Estimates, from a fitted model

Columns: ML-estimated band gap [electron-volts]; ML-estimated Debye temperature Θ_D [kelvin]; ML-estimated zero-frequency dielectric constant; ML-estimated enthalpy of formation from the elements [eV/atom]; ML-estimated total thermal conductivity [W/(m K)]
Co4As2Br3 (Pa-3) = 1.5 206 9 -0.39 2.2
NiS$_{0.98}$Se$_{0.02}$ = 0.26 384 17 -0.51 11
PRuSe = 1.1 495 24 -0.59 15
NdZnAs$_{0.94}$P$_{0.06}$O = 1.9 320 23 -1.96 2.9
Li2TeH6Ag10 = 1.7 201 16 -0.02 6.3
CsInI₄O₁₂ = 4.1 201 10 -0.74 1.0
Sb$_{2}$Sr$_{0.96}$Ca$_{0.04}$O$_{6}$ = 4.1 397 9 -2.15 7.0
C$_{3}$DyGa$_{3}$ = 1.1 518 28 -0.21 9